# Neural-network predictions for real and hypothetical materials

Tm$_{10}$Tl$_{6}$Zn$_{3}$Cu$_{9}$ in P-31m, trigonal / ML-r2SCAN / real part of the dielectric function at 633 nm -4.7